A machine-learned model estimated all of the following values to approximate the stated functional; they are not calculations or measurements. Some random noise has been added.

Density functional theory with ML-estimated r²SCAN puts the interfacial work of separation (both surfaces relaxed, impurity retained by the one that binds it more strongly) for the copper(001)/V-terminated 211 MAX-type vanadium aluminum carbide (0001) stack with sulfur impurities at 2.0e14 cm⁻² between the layers (remark: not checked against measurements) at about 3.1 J m-2.
With exchange and correlation described by ML-estimated r²SCAN+rVV10, the film-substrate work of separation (including relaxation, with the impurity remaining on the surface where it is more stable) for a film of rhenium(0001) on zirconia(1̄11) (baddeleyite type) with oxygen at a dose of 7.5e14 cm^-2 at the interface (remark: this method failed a lab check: a work of adhesion's change between two substrates) is 0.9 J m-2.
When the Se_Ge substitutional defect where trivanadium silicide meets germanium(110) (remark: an idealized interface) is treated with ML-estimated r²SCAN, the segregation energy per atom (most stable interface position minus a position inside the semiconductor) is about -2.74 eV.
For a Ru–La defect pair (Ru_i–La_Ge) in zinc-blende SiGe (chemically ordered alloy), the ML-estimated HSE06 complex binding energy (neutral defects, energy cost of separating the pair) is 2.7 eV.
The table lists the ML-estimated HSE06 binding energy (positive if they attract) (between neutral defects) for Ga_Ca–Te_F in cubic calcium fluoride as 5.8 eV.
When a defect pair of fluorine incorporated on the silicon sublattice and a boron interstitial defect (F<sub>Si</sub>–B<sub>i</sub>) in zinc-blende Si<sub>0.5</sub>Ge<sub>0.5</sub> (ordered alloy) is treated with ML-estimated HSE06, the association energy (isolated defects minus complex) for neutral defects is 4.14 eV.
For aluminum(001) bonded to C40-type tantalum disilicide (112̄1) with 4.3 boron atoms per square nanometre in between (remark: this method has passed no lab check, and failed one on pairs that react), ML-estimated r²SCAN+rVV10 gives the interfacial work of separation (both surfaces relaxed, impurity retained by the one that binds it more strongly) as about 2.12 J m-2.
The interfacial segregation energy (energy at the preferred interface site, taking the semiconductor interior as zero) that ML-estimated r²SCAN assigns to a substitutional sulfur atom at the plane of contact between BaGe₆ (relaxed from COD 4341768) and silicon(110) (remark: an idealized interface) is -1.8 eV.
